{"formula": "orthorhombic CrInS3", "sg": "Cmc21", "xc": "ML-r²SCAN+rVV10", "energy distance to the next-lowest conduction band with the same spin orientation [eV]": 0.02}
{"formula": "Hf3Pd2Al7", "sg": "R-3m", "xc": "ML-r2SCAN", "shear-wave speed cs [km s⁻¹]": 3.41}
{"formula": "orthorhombic ZnMnSm", "sg": "Pnma", "xc": "ML-r2SCAN", "interband contribution to ε2 at 1 eV": 38.7}
{"formula": "hexagonal Sn8Se", "sg": "P-62m", "xc": "ML-r2SCAN", "450 nm reflectance [%]": 75.3}